hexagonal NbSe$_{2}$(0001) on top of trigonal SrMg$_{2}$Sb$_{2}$(0001) was studied in ML-r²SCAN+rVV10, where its minimum atom–atom distance between film and substrate equals 2.68 Å.
P6/mmm YSi2(10-10) on P-4m2 Ga2AsP(100) [zincblende (110)] was studied in ML-r²SCAN+rVV10, where its minimum atom–atom distance between film and substrate equals 2.33 Å.
Pnnm NiSb2(110) on I4/mmm Bi2O2Se(112) was studied in ML-r²SCAN+rVV10, where its minimum atom–atom distance between film and substrate equals 2.10 Å.
orthorhombic PtF$_{4}$(100) on top of tetragonal YB$_{4}$(100) was studied in ML-r²SCAN+rVV10, where its minimum atom–atom distance between film and substrate equals 1.57 Å.
Fd-3m HfMo2(111) on I4/mmm Ba2ZrO4(001), fit 2 was studied in ML-r²SCAN+rVV10, where its minimum atom–atom distance between film and substrate equals 2.03 Å.
Within ML-r²SCAN+rVV10, P63/mmc Ti(0001) on P4/mmm MnPt(001) is found to have a minimum atom–atom distance between film and substrate of 2.58 Å.
face-centered cubic Al(111) on top of SiO$_{2}$(101) (I$\bar{4}$2d) was studied in ML-r²SCAN+rVV10, where its minimum atom–atom distance between film and substrate equals 1.79 Å.
rhombohedral CaPtF$_{6}$(01$\bar{1}$2) on top of cubic ZnGa$_{2}$O$_{4}$(100), coincidence cell 4 was studied in ML-r²SCAN+rVV10, where its minimum atom–atom distance between film and substrate equals 1.97 Å.
orthorhombic Ba$_{5}$Sb$_{4}$(201) on top of cubic TiN(100), coincidence cell 2 was studied in ML-r²SCAN+rVV10, where its minimum atom–atom distance between film and substrate equals 2.80 Å.
cubic CdS(110) on top of anosovite-type Ta$_{3}$N$_{5}$(110) was studied in ML-r²SCAN+rVV10, where its minimum atom–atom distance between film and substrate equals 2.28 Å.
P4/mmm MnIr(112) on F-43m GaAs(110) was studied in ML-r²SCAN+rVV10, where its minimum atom–atom distance between film and substrate equals 2.40 Å.
cubic V$_{3}$Sb(100) on top of cubic ZnTe(100) was studied in ML-r²SCAN+rVV10, where its minimum atom–atom distance between film and substrate equals 2.52 Å.
tetragonal YSi$_{2}$(001) on top of hexagonal Pm(0001) was studied in ML-r²SCAN+rVV10, where its minimum atom–atom distance between film and substrate equals 2.84 Å.
Within ML-r²SCAN+rVV10, cubic BaS(100) on top of cubic CdF$_{2}$(111) is found to have a minimum atom–atom distance between film and substrate of 2.61 Å.
Within ML-r²SCAN+rVV10, tetragonal SrMoO$_{4}$(001) on top of monoclinic NdS$_{2}$(100) is found to have a minimum atom–atom distance between film and substrate of 2.48 Å.
Within ML-r²SCAN+rVV10, tetragonal MnF$_{2}$(110) on top of hexagonal MoTe$_{2}$(0001) is found to have a minimum atom–atom distance between film and substrate of 3.15 Å.